ML-HSE gives N on O's site in Ba2LaAsO6 (P212121) (remark: further charges may be stable) an E(−1/0) - E_VBM of 2.12 eV.
ML-HSE predicts that Cu on Au's site in CuAu2F8 (P21/c) (remark: further charges may be stable) has an E(−1/0) - E_VBM of 2.08 eV.
ML-r²SCAN with HSE06 band edges gives C on P's site in CaIr2P2 (P3221) (remark: further charges may be stable) an E(−1/0) - E_VBM of 0.01 eV.
ML-HSE gives Ni at the Au position in Au2O(SeO3)2 (#32) (remark: further charges may be stable) an E(−1/0) - E_VBM of 1.74 eV.
ML-DD-RSH-CAM predicts that Li at the Cd position in Cu2CdSiTe4 (#121) (remark: further charges may be stable) has an E(−1/0) - E_VBM of 0.02 eV.
ML-HSE predicts that Na vacancy in NaLiSn2Te3 (P63mc) (remark: further charges may be stable) has an E(−1/0) - E_VBM of 0.00 eV.
ML-DD-RSH-CAM gives Li at the Ca position in CaAl2Si2O8 (CAS2) (#2) (remark: further charges may be stable) an E(−1/0) - E_VBM of 2.65 eV.
ML-r²SCAN with HSE06 band edges gives interstitial H in SrCuTeF (#129) (remark: further charges may be stable) an E(−1/0) - E_VBM of 0.79 eV.
ML-HSE gives Al at the Sn position in Sn(PoO3)2 (#14) (remark: further charges may be stable) an E(−1/0) - E_VBM of 0.60 eV.
ML-HSE gives a missing S atom in KAsS2 (#9) (remark: further charges may be stable) an E(−1/0) - E_VBM of 2.31 eV.
ML-DD-RSH-CAM gives Hf at the Al position in Al2O3 (alumina) (#167) (remark: further charges may be stable) an E(−1/0) - E_VBM of 8.78 eV.
ML-r²SCAN with HSE06 band edges predicts that C on O's site in BiB2O4F (P32) (remark: further charges may be stable) has an E(−1/0) - E_VBM of 2.60 eV.
ML-r²SCAN+rVV10 with HSE06 band edges gives Br at the S position in GeSeS (#14) (remark: further charges may be stable) an E(−1/0) - E_VBM of 1.67 eV.
ML-r²SCAN+rVV10 with HSE06 band edges gives Fe at the Na position in KNaNb2Te4 (#164) (remark: further charges may be stable) an E(−1/0) - E_VBM of 0.96 eV.
ML-HSE gives Se vacancy in GaZrSe3 (P-3m1) (remark: further charges may be stable) an E(−1/0) - E_VBM of 0.89 eV.
ML-r²SCAN with HSE06 band edges gives antisite Al on the Sr sublattice in Sr3Al2P4 (#15) (remark: further charges may be stable) an E(−1/0) - E_VBM of 1.56 eV.
ML-r²SCAN with HSE06 band edges gives a missing Sn atom in CaSn2O3 (#62) (remark: further charges may be stable) an E(−1/0) - E_VBM of 0.23 eV.
ML-r²SCAN with HSE06 band edges gives K vacancy in KTa3O8 (Cmcm) (remark: further charges may be stable) an E(−1/0) - E_VBM of 1.04 eV.
ML-HSE gives a missing In atom in InN (indium nitride) (#216) (remark: further charges may be stable) an E(−1/0) - E_VBM of 0.77 eV.
ML-HSE gives N at the O position in Ba2GeO4 (barium orthogermanate) (#14) (remark: further charges may be stable) an E(−1/0) - E_VBM of 2.72 eV.
ML-HSE gives Sm at the Se position in RbPt2Se3 (#19) (remark: further charges may be stable; 4f levels left out) an E(−1/0) - E_VBM of 1.08 eV.
ML-DD-RSH-CAM predicts that La at the Ta position in RbTaO3 (rubidium tantalate) (#12) (remark: further charges may be stable) has an E(−1/0) - E_VBM of 2.63 eV.
ML-DD-RSH-CAM gives Tl on Se's site in Tl15Si5Sb3Se13 (C2/m) (remark: further charges may be stable) an E(−1/0) - E_VBM of 0.84 eV.
ML-r²SCAN with HSE06 band edges gives a missing Ag atom in Na2TiAg2O4 (#2) (remark: further charges may be stable) an E(−1/0) - E_VBM of 0.80 eV.
ML-HSE predicts that interstitial H in Ba6Pd5O15 (#5) (remark: further charges may be stable) has an E(−1/0) - E_VBM of 2.01 eV.
ML-r²SCAN+rVV10 with HSE06 band edges predicts that Rh on Si's site in Cu2CdSiTe2Se2 (Fmm2) (remark: further charges may be stable) has an E(−1/0) - E_VBM of 0.71 eV.
ML-HSE predicts that the P self-interstitial in AlZn3In7P14 (#1) (remark: further charges may be stable) has an E(−1/0) - E_VBM of 1.04 eV.
ML-HSE predicts that Zn at the S position in TiCdGaS3 (#8) (remark: further charges may be stable) has an E(−1/0) - E_VBM of 1.06 eV.
ML-DD-RSH-CAM predicts that Li at the Cd position in Cd4TeSe3 (#25) (remark: further charges may be stable) has an E(−1/0) - E_VBM of 0.10 eV.
ML-HSE predicts that Li at the Sr position in δ-strontium metasilicate (remark: further charges may be stable) has an E(−1/0) - E_VBM of 0.84 eV.
ML-DD-RSH-CAM predicts that antisite Ta on the Li sublattice in Li5TaO5 (#12) (remark: further charges may be stable) has an E(−1/0) - E_VBM of 6.11 eV.
ML-DD-RSH-CAM predicts that B at the Ge position in GeSb2O7 (#39) (remark: further charges may be stable) has an E(−1/0) - E_VBM of 2.37 eV.